A fitted model's guesses for known or invented materials (not simulated directly):

hexagonal Ta2CN(20-23) (P6_3/mmc) by ML-DFT (r2SCAN) => surface formation energy 2.65 J m⁻²
Pm-3m CoAl(110) on P21/c LaVO4(001), fit 2 by ML-r2SCAN+rVV10 (remark: this method failed a lab check) => ideal work of separation 1.07 J m⁻²
zirconia–Sn3Re interface by ML-DFT (r2SCAN) (remark: a learned potential made the glass; this method failed a lab check) => WF_eff 4.27 eV
tetragonal PdHg(101) deposited on rhombohedral alumina(01-12) by ML-r2SCAN+rVV10 (remark: this method failed a lab check) => ideal work of separation 0.89 J m⁻²
orthorhombic ordered GaAs0.75P0.25 (Pmm2), As(Ga), defect formation energy minimized over growth conditions by ML-r2SCAN+rVV10 with HSE06 band edges (remark: further charges may be stable) => midgap formation energy 1.78 eV
tetragonal Sr6Zr3Cu2Au4 (P4/mbm) by ML-DFT (r2SCAN) => ωp 1.97 eV
rhombohedral MnHfO3 (R-3) by ML-HSE06, on the structure from r2SCAN+U => electronic contribution to the dielectric constant 4.07
cubic Ta2MnZnFeIr3 (F-43m) by ML-DFT (r2SCAN) => formation enthalpy -0.45 eV per atom
crystalline Ti3Ba on amorphous HfO2 with 7 O/nm² between them by ML-DFT (r2SCAN) (remark: a learned potential made the glass; this method failed a lab check) => WF_eff 3.29 eV
LiCu (R-3m) by ML-DFT (r2SCAN) => ρ(300 K) 9.4 μΩ·cm
AlAs1−xSbx (x = 0.6875)/In0.875Ga0.125As0.8125Sb0.1875 on a (001) InAs substrate by ML-HSE06 + spin-orbit coupling (remark: this method failed a lab check) => electron barrier from AlAs0.3125Sb0.6875 into In0.875Ga0.125As0.8125Sb0.1875 -1.14 eV
rhenium/β-Ga2O3(-201) metal-semiconductor junction by ML-r2SCAN with HSE06 band edges (remark: this method failed a lab check) => Schottky barrier Φn 0.26 eV
calcium(111) deposited on BaO-terminated barium zirconate (001) by ML-r2SCAN+rVV10 with HSE06 band edges => Schottky barrier Φn 0.32 eV
rhombohedral SrY3Zn4Si12Os4 (R3m) by ML-DFT (r2SCAN) => incompressibility 130 GPa
tetragonal lead titanate (100) deposited on tetragonal tin dioxide (100) by ML-r2SCAN+rVV10 (remark: this method failed a lab check) => ideal work of separation 1.39 J m⁻²
orthorhombic Na3MoN3 (Cmc2_1) by ML-hybrid DFT (HSE06) => estimated energy gap 2.53 eV
tetragonal Rb2CaCl4 (I4/mmm) by ML-r2SCAN and r2SCAN+rVV10 => static εr 7.9
glassy Nb0.42In0.36Zn0.22O1.81 by ML-r2SCAN+rVV10 (remark: a learned potential made the glass) => E_form -2.33 eV per atom
zirconia–crystalline W3VN4 interface by ML-DFT (r2SCAN) (remark: a learned potential made the glass) => work per unit area to separate the interface without relaxation 2.49 J m⁻²
cubic YGe2 (Fd-3m) by ML-DFT (r2SCAN) => ωp 5.67 eV
fcc gold(111)/tetragonal praseodymium oxyiodide (001) contact by ML-r2SCAN+rVV10 with HSE06 band edges (remark: this method failed a lab check; 4f levels left out) => Schottky barrier Φn 1.92 eV
R-3m Sr3V2O8(0001) on F-43m GaAs(111)B by ML-r2SCAN+rVV10 with HSE06 band edges => hole barrier from Sr3V2O8 into GaAs -3.57 eV
tetragonal CaC2 (I4/mmm), H(i) by ML-hybrid DFT (HSE06) (remark: further charges may be stable) => ε(+/0) − Ev 2.63 eV
monoclinic Rb2PbCeSe4(11-1) (C2/c) by ML-r2SCAN+rVV10 => surface formation energy 0.39 J m⁻²